Surrogate-model predictions

When Pm-3m TiRe(110) on Pnma Sr3SiO(001) is calculated with ML-estimated r²SCAN+rVV10 (remark: this method failed a lab check: work of separation), the interfacial work of separation is 1.59 J/m2.